Estimates from a network trained on simulations for possibly hypothetical materials.

formula  symmetry  system  theory  remark  result
Cu2ZnSiSe2S2  C2  interstitial H, in the growth that favours it most  ML-r2SCAN with HSE06 band edges  further charges may be stable  formation energy with the Fermi level at midgap 1.91 eV
tetragonal tetrasulphur dinitride  P4₂nm, No. 102  phosphorus-on-nitrogen substitution (P_N)  an ML model of the study of a defect (r2SCAN+rVV10, against HSE06's band edges)  further charges may be stable  defect formation energy (DFE) with E_F at the center of the band gap, under defect-favoring growth conditions 1.76 eV
trigonal Bi₇AlGe₈Te₂₀  P3m1, No. 156  missing bismuth atom (v_Bi), in the growth environment that most promotes this defect  ML-r2SCAN with HSE06 band edges  further charges may be stable  formation energy with the Fermi level at midgap -0.20 eV
tetragonal scandium orthovanadate  I4₁/a, No. 88  praseodymium-on-scandium substitution (Pr_Sc)  an ML model of the study of a defect (r2SCAN, against HSE06's band edges)  further charges may be stable  defect formation energy (DFE) with E_F at the center of the band gap, under defect-favoring growth conditions 0.95 eV
Sc2GeSe4  Fd-3m  Ga on Ge's site, in the growth that favours it most  ML-r2SCAN+rVV10 with HSE06 band edges  further charges may be stable  formation energy with the Fermi level at midgap 0.34 eV
cubic MnAl₂Te₄  Fd-3m, No. 227  oxygen-on-tellurium substitution (O_Te), in the growth environment that most promotes this defect  ML-r2SCAN+rVV10 with HSE06 band edges  further charges may be stable  formation energy with the Fermi level at midgap 2.42 eV
orthorhombic Ba₂LaZr₃AsO₈  Pmma, No. 51  hydrogen interstitial (Hᵢ)  an ML model of the study of a defect (r2SCAN, against HSE06's band edges)  further charges may be stable  defect formation energy (DFE) with E_F at the center of the band gap, under defect-favoring growth conditions 1.09 eV
tetragonal ZnGeSb₂  I-42d, No. 122  lithium-on-zinc substitution (Li_Zn), in the growth environment that most promotes this defect  ML-r2SCAN+rVV10 with HSE06 band edges  further charges may be stable  formation energy with the Fermi level at midgap 0.33 eV
Ag2CdSiSe3S  Cm  Al on Si's site  an ML model of the study of a defect (r2SCAN+rVV10, against HSE06's band edges)  further charges may be stable  defect formation energy (DFE) with E_F at the center of the band gap, under defect-favoring growth conditions 0.17 eV
InAl2N3  Cmc21  Mg on Al's site  an ML model of the study of a defect (r2SCAN, against HSE06's band edges)  further charges may be stable  defect formation energy (DFE) with E_F at the center of the band gap, under defect-favoring growth conditions 1.14 eV
monoclinic In₂GeTe₄  C2/m, No. 12  antisite tellurium on the indium sublattice (Te_In), in the growth environment that most promotes this defect  ML-r2SCAN with HSE06 band edges  further charges may be stable  formation energy with the Fermi level at midgap 0.91 eV
rhombohedral CaAl₂O(BO₃)₂  R-3c, No. 167  rubidium-on-calcium substitution (Rb_Ca), in the growth environment that most promotes this defect  ML-r2SCAN with HSE06 band edges  further charges may be stable  formation energy with the Fermi level at midgap 1.15 eV
tetragonal aluminium tantalate  I4₁md, No. 109  hafnium-on-tantalum substitution (Hf_Ta), in the growth environment that most promotes this defect  ML-r2SCAN with HSE06 band edges  further charges may be stable  formation energy with the Fermi level at midgap 0.11 eV
ZnAlMoS4  Imm2  W on Mo's site, in the growth that favours it most  ML-r2SCAN with HSE06 band edges  further charges may be stable  formation energy with the Fermi level at midgap 0.37 eV
monoclinic Zn₂Sn₂AsP₃  C2, No. 5  selenium interstitial (Seᵢ)  an ML model of the study of a defect (r2SCAN+rVV10, against HSE06's band edges)  further charges may be stable  defect formation energy (DFE) with E_F at the center of the band gap, under defect-favoring growth conditions 2.98 eV
cubic Mg₃ZnTe₄  P-43m, No. 215  nitrogen-on-tellurium substitution (N_Te), in the growth environment that most promotes this defect  ML-r2SCAN+rVV10 with HSE06 band edges  further charges may be stable  formation energy with the Fermi level at midgap 1.53 eV